| crystal | symmetry | case | method | remark | result |
|---|---|---|---|---|---|
| CoAlTe3 | R-3 | - | ML-r2SCAN+U | - | electron band mass 0.9 m_e |
| LaMgAl3 | P-3 | - | ML-r2SCAN | - | formation enthalpy -0.3 eV/atom |
| film of CdO(100) on SrBi2Ta2O9(100) | - | - | ML-r2SCAN+rVV10 | this method failed a lab check | ideal work of separation (W_sep) 1.2 J/m2 |
| (021)-oriented NbBi2Br2 surface | C2/m | - | ML-r2SCAN+rVV10 | - | E_surf 0.2 J/m2 |
| amorphous Ga21In22Te57 | - | - | ML-r2SCAN+rVV10 | a learned potential made the glass | formation energy per atom (E_form) -0.3 eV/atom |
| non-crystalline (ZrO2)0.68(MgO)0.32 | - | - | ML-r2SCAN+rVV10 | a learned potential made the glass | formation energy per atom (E_form) -3.5 eV/atom |
| non-crystalline (CaO)0.54(Sc2O3)0.248(Al2O3)0.212 | - | - | ML-r2SCAN+rVV10 | a learned potential made the glass | E 102 GPa |
| Ag4As3SbO12 | P-1 | - | ML-r2SCAN | - | estimated band gap 0.8 eV |
| Fe3Si on H-terminated diamond(111) | - | - | ML-r2SCAN | - | interfacial energy 1.8 J/m2 |
| PbHg2Br8 | C2/c | - | ML-r2SCAN+rVV10 | without LO-TO splitting | highest optical phonon frequency at Γ 207 cm-1 |
| AgMg(110) on top of LiYF4(112) | - | - | ML-r2SCAN+rVV10 | this method failed a lab check | separation work 0.6 J/m2 |
| fcc palladium | - | dilute La dopant | ML-r2SCAN | - | enthalpy of solution from the pure element -2.6 eV |
| Bi2Se3(0001) contacted by RuAl(110) | - | - | ML-r2SCAN+rVV10 with HSE06 band edges | this method failed a lab check | n-type Schottky barrier height -0.6 eV |
| Sc3O3As | P6_3/m | - | ML-HSE06 | - | estimated band gap 1.5 eV |
| CsLiHfTe3 | P21/m | neutral Li vacancy, Li-rich | ML-r2SCAN+rVV10 | - | formation energy 2.0 eV |
| non-crystalline Si10As19Te28Se43 (at.%) | - | - | an ML model of a learned potential | - | dens. 4.4 g cm⁻³ |
| TlLaSn3Se5 | P2/c | - | ML-r2SCAN+rVV10 | - | formation enthalpy -0.9 eV/atom |
| Hf | P63/mmc | dilute Se solute | ML-r2SCAN | - | enthalpy of solution from the pure element -0.3 eV |
| sodium bismuth tungstate | P-1 | V_{Bi} | ML-r2SCAN with HSE06 band edges | further charges may be stable | (−/0) acceptor level above the valence band 1.1 eV |
| Na4Sc3MoO8 | R-3m | - | ML-r2SCAN+U | - | G 77 GPa |
| Ba8Sr4Sb3As3O3 | P-1 | Se_{As} | ML-DD-RSH-CAM | further charges may be stable | (−/0) acceptor level above the valence band 1.8 eV |
| La2Ni4Al3 | Cmce | - | ML-r2SCAN | - | estimated band gap 0.0 eV |
| MgRh4Zn2Sn | P4/mmm | - | ML-r2SCAN | - | estimated band gap 0.0 eV |
| Tb3LiSiS7 | P6_3 | - | ML-r2SCAN | - | effective mass of a hole (m*h) 1.3 m_e |